Estimates, from a fitted model

For each compound: ML-estimated band gap [eV]; ML-estimated volume per atom [Å³/atom]; ML-estimated formation enthalpy [eV/at.]
Zr$_{2}$SiTe$_{4}$ is 0.46, 28, -0.92
Te$_{0.1}$S$_{0.9}$ is 2.27, 26, -0.02
SnGa$_{2}$SrS$_{6}$ is 2.71, 24, -1.13
Zn$_{0.3}$Mg$_{0.7}$Sc$_{2}$Se$_{4}$ is 1.89, 24, -1.73
In$_{8}$S$_{2.2}$Te$_{12.8}$ is 1.08, 33, -0.37
Na$_{2}$BaSiS$_{4}$ is 4.24, 24, -1.60
NiC2N2O2 is 3.43, 11.9, -0.49
Ca2SmInTe5 is 1.34, 32, -1.38
W$_{3}$CoCeO$_{12}$ [P$\bar{1}$, #2] is 2.29, 12.8, -2.40
CuV1.8P0.2O6 is 2.06, 12.5, -2.01
TiN$_{2}$O$_{7}$ is 3.52, 12.2, -1.10
ScI3 is 2.76, 38, -1.40
Ni$_{3}$Sb$_{2}$O$_{8}$ is 2.72, 10.7, -1.49
TaZn$_{2}$BiBa$_{2}$O$_{8}$ is 3.28, 15.0, -2.50
BiBaSe is 0.37, 35, -1.39
Pd$_{3}$NiSrO$_{8}$ is 1.34, 13.6, -1.10
W0.97Nb0.03Se2 is 1.55, 20, -0.64
CdCs$_{2}$Ge$_{3}$Te$_{8}$ is 1.13, 37, -0.46
Cd$_{1.85}$Mn$_{0.15}$NF is 2.27, 14.7, -0.86
Cu$_{4}$HgGe$_{2}$S$_{7}$ is 1.41, 19.3, -0.39
Cu1.75Cs0.25WSe4 is 1.65, 25, -0.44
Sn$_{2}$Er$_{4}$Se$_{3}$O$_{7}$ is 2.15, 16.1, -2.78
Ba$_{0.92}$Mn$_{0.08}$CuTeF is 2.06, 22, -2.04
MnCdCo2S5 is 0.87, 18.4, -0.63
Na$_{2}$CdSnS$_{3.92}$O$_{0.08}$ is 2.54, 26, -0.94
FeHgNdO$_{4}$ is 2.06, 13.5, -2.12
SbBr [C2/m, #12] is 1.10, 33, -0.41
In$_{2}$Li$_{2}$SiO$_{6}$ [Cc, #9] is 4.56, 11.3, -2.36
Rb2La2Hg2GeSe8 is 2.16, 30, -1.22
Sr$_{0.12}$Ca$_{1.88}$O$_{1.01}$I$_{0.97}$Br$_{0.01}$Cs$_{0.01}$ is 3.66, 24, -2.45
K2Fe2Se3O12 is 2.38, 14.9, -1.33
Ag$_{1.8}$Li$_{0.2}$CO$_{3}$ is 2.78, 12.5, -0.97